Surrogate-model predictions

Compound, Theory, Remark, Interfacial work of separation [J/m²]
hexagonal YSi2(10-10) covered by orthorhombic Ir2Si(100), estimated r2SCAN+rVV10, -, 4.95
orthorhombic Te2SO7(110) covered by α-Co2Si(001), estimated r2SCAN+rVV10, this method failed a lab check: work of separation, 1.4
tetragonal NbAs(001) covered by monoclinic NbAs2(001), estimated r2SCAN+rVV10, -, 3.95
I4/mmm Gd2BiO2(001) on P-62m CaP(10-10), estimated r2SCAN+rVV10, this method failed a lab check: work of separation, 1.65
orthorhombic perovskite YScO3(110) covered by face-centered cubic Pt(110), estimated r2SCAN+rVV10, this method failed a lab check: work of separation, 1.65
P63/mmc WB2(0001) on Pm-3m MgPd(111), estimated r2SCAN+rVV10, -, 3.42
cubic ThO2(111) covered by cubic ZnS(111)A, estimated r2SCAN+rVV10, -, 0.72
cubic MgTe2(110) covered by monoclinic Cu6Sn5(100), estimated r2SCAN+rVV10, this method failed a lab check: work of separation, 1.09